Learned estimates of DFT results.

With ML-r2SCAN with HSE06 band edges, we obtain for Sc on Mg's site in CaMg2As2 (P-3m1) (in the growth that favours it most) (remark: further charges may be stable) a formation energy with Fermi level at valence band top (charge -1) of 3.3 eV. With ML-r2SCAN with HSE06 band edges, we obtain for tin substituting for antimony (Sn<sub>Sb</sub>) in Ni1 Sb1 Sc1 (F-43m) (in the growth limit that most favours this defect) (remark: further charges may be stable) a formation energy with Fermi level at valence band top (charge -1) of 0.1 eV. Calculations on Ga on Se's site in BaSe2 (C2/c) (in the growth that favours it most) with ML-r2SCAN+rVV10 with HSE06 band edges (remark: further charges may be stable) yield a formation energy with Fermi level at valence band top (charge -1) of 3.4 eV. With ML-r2SCAN with HSE06 band edges, we obtain for tin substituting for iron (Sn<sub>Fe</sub>) in Ca1 Fe2 Nb2 O9 (Cmc2<sub>1</sub>) (in the growth limit that most favours this defect) (remark: further charges may be stable) a formation energy with Fermi level at valence band top (charge -1) of 4.4 eV. Calculations on interstitial oxygen (O<sub>i</sub>) in Cr2 O6 Te1 (P321) (in the growth limit that most favours this defect) with ML-r2SCAN with HSE06 band edges (remark: further charges may be stable) yield a formation energy with Fermi level at valence band top (charge -1) of 6.9 eV. With ML-r2SCAN+rVV10 with HSE06 band edges, we obtain for fluorine substituting for selenium (F<sub>Se</sub>) in arsenic(III) selenide (P2<sub>1</sub>/c) (in the growth limit that most favours this defect) (remark: further charges may be stable) a formation energy with Fermi level at valence band top (charge -1) of 2.5 eV. With ML-r2SCAN with HSE06 band edges, we obtain for a vacancy on the sodium sublattice (V<sub>Na</sub>) in Cu1 Na1 O1 (I4/mmm) (in the growth limit that most favours this defect) (remark: further charges may be stable) a formation energy with Fermi level at valence band top (charge -1) of 2.0 eV. Calculations on dysprosium substituting for antimony (Dy<sub>Sb</sub>) in antimony tritelluride (C2/m) (in the growth limit that most favours this defect) with ML-r2SCAN+rVV10 with HSE06 band edges (remark: further charges may be stable) yield a formation energy with Fermi level at valence band top (charge -1) of 1.1 eV.